Surrogate-model predictions

At the ML-estimated r²SCAN+rVV10 level, R-3m GaGeTe(0001) on C2/m Y2Si2O7(010) shows an interface separation energy of 0.43 J m⁻².